Crystal & Space group & Functional & Mean phonon frequency [1/cm] \\
\hline
GaAsO3 & R-3 & ML-r2SCAN+rVV10 & 381 \\
Al2BSbPbO7 & P4mm & ML-r²SCAN & 453 \\
BaCaN4 & C2 & ML-r²SCAN & 361 \\
Ba2Sb2O7 & P-1 & ML-r²SCAN & 326 \\
Ag2SrSiO4 & I-4 & ML-r²SCAN & 325 \\
SrHfTeO6 & P312 & ML-r²SCAN & 364 \\
Sr3InRhO6 & R-3c & ML-r²SCAN & 292 \\
Mg3GaHg6Te6Se4 & P21 & ML-r2SCAN+rVV10 & 117 \\